Estimated by a model fitted to DFT

estimated hybrid DFT (HSE06) gives a N–Au defect pair (N_i–Au_Si) in Si-I a binding energy (> 0 is attractive) for Au_Si^- + N_i^0 -> (Au_Si-N_i)^- of 1.41 eV.

surrogate hybrid DFT (HSE06) predicts that a Zr–Sn defect pair (Zr_Al–Sn_Al) in α-Al2O3 has a binding energy (> 0 is attractive) for Sn_Al^- + Zr_Al^- -> (Sn_Al-Zr_Al)^2- of 1.04 eV.

ML-estimated hybrid DFT (HSE06) predicts that a Si–In defect pair (Si_O–In_Hf) in monoclinic HfO2 has a binding energy (> 0 is attractive) for In_Hf^- + Si_O^0 -> (In_Hf-Si_O)^- of 0.64 eV.

ML-predicted hybrid DFT (HSE06) gives a Br–B defect pair (Br_O–B_Si) in alpha-quartz SiO2 a binding energy (> 0 is attractive) for neutral defects of 6.53 eV.